1. PbZrₓTi₁₋ₓO₃ (x = 0.5)/BaₓPb₁₋ₓTiO₃ (x = 0.5) interface on SrSnO₃(001): an ML model of a dielectric-dependent hybrid + SOC (remark: this method failed a lab check) band offset VBM(PbZr₀.₅Ti₀.₅O₃) − VBM(Ba₀.₅Pb₀.₅TiO₃) 0.16 eV
2. AsB₇P₆ [R3m], Te_{As} defect: ML-DD-RSH-CAM (remark: further charges may be stable) ε(0/1+) − E_v 1.78 eV